Compound	Space group	Theory	Interband imaginary permittivity ε″ at 5 eV
Ca2CuAl6Sn2	P4/mmm	ML-r2SCAN	5.0
AuSnB	F-43m	ML-r²SCAN+rVV10	6.3
La₂Ru₅Si₄	No. 187	ML-r2SCAN	9
MgNiZn	C2/m	ML-r2SCAN	4.9
MnTaSe	No. 12	ML-r2SCAN	10
Mn₆CrGa₂	No. 189	ML-r2SCAN	9
Ti₂RhPdCu₂Y₂	No. 115	ML-r2SCAN	10
Nb₄ZrSn₂Si	No. 140	ML-r2SCAN	11
La₃MgAl₂	No. 123	ML-r2SCAN	4.6
La4BeB14	P4/mnc	ML-r2SCAN	8.2
V₈Au	No. 139	ML-r2SCAN	7.6
Na₂HgPb	No. 216	ML-r2SCAN	2.8
Hf₃Mg₃Ag₂Al	No. 189	ML-r2SCAN	6.4
La8Zn6FePd5	R-3m	ML-r2SCAN	6.3
Sc₃As₂S	No. 139	ML-r2SCAN	8.3
NbFe₄Rh	No. 216	ML-r2SCAN	10